# Neural-network predictions (not calculations)

MgTa3In3F20 [P21, #4], neutral vacant In site, In-rich limit / ML-r2SCAN / formation energy 1.39 eV
amorphous In72Si14Ga8Sn6 oxide / ML-r2SCAN+rVV10 (remark: a learned potential made the glass) / formation energy -1.98 eV/atom
LiPtAl2S4 [Fmm2, #42] / ML-r2SCAN (remark: without LO-TO splitting) / highest zone-center phonon frequency 488 cm-1
BiF3 [Fd-3m, #227] / ML-HSE06 / electronic permittivity 3.08
Y2Mn2In2Co4O17 [P1] / ML-HSE06, on the structure from r2SCAN+U / electronic permittivity 6.29
MgSc3In7Ga4 [Imm2, #44] / ML-r2SCAN / formation energy -0.31 eV/atom
amorphous Si56Te20Ni15Ba9 oxide / ML-r2SCAN+rVV10 (remark: a learned potential made the glass) / density 3.64 g/cm³
Ca3SiO5 [P4/nmm, #129], interstitial H atom / ML-r2SCAN with HSE06 band edges (remark: further charges may be stable) / transition level above valence band (0/-1) 3.61 eV